Machine-learning estimates, not calculations

When Cmce CoGe2(110) on P63/mmc Mg(10-11) is calculated with ML-predicted r2SCAN+rVV10, the W_sep is 2.22 J/m^2.
When ScSi(010)/CaGa₄O₇(110) is calculated with ML-predicted r2SCAN+rVV10 (remark: this method failed a lab check: work of separation), the W_sep is 2.27 J/m^2.
When Pt(111)/Nb₅Si₃(100) is calculated with ML-predicted r2SCAN+rVV10, the W_sep is 5.2 J/m^2.
When V₃Sn(100)/PrScO₃(001) is calculated with ML-predicted r2SCAN+rVV10 (remark: this method failed a lab check: work of separation), the W_sep is 1.95 J/m^2.
We ran ML-predicted r2SCAN+rVV10 on tetragonal YSi₂(001)/Ni₃S₂(10-11) and found that its W_sep is 2.18 J/m^2.
We ran ML-predicted r2SCAN+rVV10 on HfRu(110)/LaScO₃(100) (remark: this method failed a lab check: work of separation) and found that its W_sep is 2.32 J/m^2.
When Ti₃Se₄(10-10)/ThS₂(011) is calculated with ML-predicted r2SCAN+rVV10 (remark: this method failed a lab check: work of separation), the W_sep is 1.15 J/m^2.
When ZrNi₃(0001)/AuSn(0001) is calculated with ML-predicted r2SCAN+rVV10, the W_sep is 2.85 J/m^2.
We ran ML-predicted r2SCAN+rVV10 on Ta₂C(01-11)/SrAgP(10-10) (remark: this method failed a lab check: work of separation) and found that its W_sep is 1.09 J/m^2.
We ran ML-predicted r2SCAN+rVV10 on NbB₂(0001)/Pd₁₃Te₃(111) and found that its W_sep is 4.34 J/m^2.
When Pbcn Mo2C(010) on Pnnm RuSb2(010) is calculated with ML-predicted r2SCAN+rVV10 (remark: this method failed a lab check: work of separation), the W_sep is 2.63 J/m^2.
When Pd₃Sn(111)/TiSi₂(010) (Fddd) is calculated with ML-predicted r2SCAN+rVV10, the W_sep is 3.15 J/m^2.